{"compound": "Cr-Fe-Zn compound CrFe6Zn", "space_group": "P4/mmm", "system": "(100)-oriented surface", "method": "ML-RPBE", "E_ads of CH3 (RPBE) [eV]": 0.41}
{"compound": "LaCoGa3", "space_group": "Cmmm", "system": "(010) surface", "method": "ML-RPBE", "adsorption energy of atomic hydrogen at the GGA-RPBE level [eV]": -0.21}
{"compound": "Cs-Ba-Au-Bi compound CsBa2Au2Bi", "space_group": "P-3m1", "system": "(01-11)-oriented surface", "method": "ML-RPBE", "E_ads of OH (RPBE) [eV]": -0.95}
{"compound": "SrGdMnGeO6(001) surface", "space_group": "P21", "method": "ML-RPBE", "E_ads of COOH (RPBE) [eV]": -0.58}
{"compound": "C15b LaMgNi4(100) surface", "method": "ML-BEEF-vdW, on RPBE's structures", "adsorption energy ΔE_N calculated with the BEEF-vdW functional [eV]": -0.52}
{"compound": "Fe-Co-Zn compound FeCoZn2", "space_group": "P4mm", "system": "(110)-oriented surface", "method": "an ML model of the study of adsorption in HSE06+D4 (starting from r2SCAN's structures)", "energy change on hydrogen adsorption using the HSE06 hybrid functional with Grimme's D4 dispersion [eV]": -0.65}
{"compound": "Pd8Ga2Te", "space_group": "P4/mmm", "system": "(212) surface", "method": "an ML model of the study of adsorption in HSE06 (starting from r2SCAN's structures)", "HSE06 adsorption energy of CO [eV]": -1.75}
{"compound": "Mn3Al4Co", "space_group": "P2/m", "system": "(10-1) surface", "method": "ML-DFT (r2SCAN)", "DFT-r2SCAN NH3 adsorption energy [eV]": -0.86}
{"compound": "Li-Co-Ni compound LiCoNi", "space_group": "P4/nmm", "system": "(001)-oriented surface", "method": "an ML model of the study of adsorption in HSE06+D4 (starting from r2SCAN's structures)", "energy change on hydrogen adsorption using the HSE06 hybrid functional with Grimme's D4 dispersion [eV]": -0.41}
{"compound": "CdGa4Sb4O", "space_group": "R3m", "system": "(0001) surface", "method": "an ML model of the study of adsorption in HSE06 (starting from r2SCAN+rVV10's structures)", "ΔE_O* (HSE06) [eV]": 1.26}
{"compound": "Co3NiPd5", "space_group": "I4mm", "system": "(109) surface", "method": "ML-DFT (r2SCAN)", "O adsorption energy (r2SCAN) [eV]": 0.10}
{"compound": "Ga3Y7", "space_group": "Im-3m", "system": "(111) surface", "method": "ML-RPBE", "adsorption energy of atomic hydrogen at the GGA-RPBE level [eV]": -1.03}
{"compound": "Mn3(YO3)2(011) surface", "space_group": "Pnnm", "method": "ML-RPBE", "adsorption energy of atomic hydrogen at the GGA-RPBE level [eV]": 0.23}
{"compound": "RhSi2 (rhodium silicide)", "space_group": "Pnnm", "system": "(101)-oriented surface", "method": "ML-DFT (r2SCAN)", "O adsorption energy (r2SCAN) [eV]": -0.77}
{"compound": "Fe2CoGe2 (iron cobalt germanide)", "space_group": "P-6m2", "system": "(10-15)-oriented surface", "method": "ML-DFT (r2SCAN)", "DFT-r2SCAN NH3 adsorption energy [eV]": -0.96}
{"compound": "SrIn2GaAg5Ir(31-1) surface", "space_group": "C2/m", "method": "an ML model of the study of adsorption in HSE06 (starting from r2SCAN's structures)", "ΔE_O* (HSE06) [eV]": 0.21}
{"compound": "Ti2AgSb3", "space_group": "P-4m2", "system": "(001) surface", "method": "ML-DFT (r2SCAN)", "N adsorption energy (r2SCAN) [eV]": 0.34}
{"compound": "InGaGe2Te4", "space_group": "Amm2", "system": "(001) surface", "method": "an ML model of the study of adsorption in HSE06+D4 (starting from r2SCAN's structures)", "HSE06-D4 adsorption energy of CH3 [eV]": 1.23}
{"compound": "Ni8Ge7 (nickel germanide)", "space_group": "P-3m1", "system": "(11-20)-oriented surface", "method": "ML-RPBE", "adsorption energy of atomic hydrogen at the GGA-RPBE level [eV]": -0.31}
{"compound": "MnCo4Te10", "space_group": "C2/m", "system": "(001) surface", "method": "ML-DFT (r2SCAN)", "F adsorption energy (r2SCAN) [eV]": 0.24}
{"compound": "AgZr6Cl15 (silver zirconium chloride)", "space_group": "Im-3m", "system": "(100)-oriented surface", "method": "an ML model of the study of adsorption in HSE06+D4 (starting from r2SCAN+rVV10's structures)", "HSE06-D4 adsorption energy of CO [eV]": -0.68}
{"compound": "Au-Rh-Ni compound AuRh4Ni3", "space_group": "R-3m", "system": "(10-11)-oriented surface", "method": "ML-RPBE", "E_ads of CO (RPBE) [eV]": -1.72}
{"compound": "Sc8VFe2Co2Pt14(010) surface", "space_group": "Cmmm", "method": "ML-DFT (r2SCAN)", "DFT-r2SCAN CO adsorption energy [eV]": -1.55}
{"compound": "MgTi2S4", "space_group": "Fd-3m", "system": "(110) surface", "method": "ML-RPBE", "adsorption energy of atomic oxygen at the GGA-RPBE level [eV]": -0.95}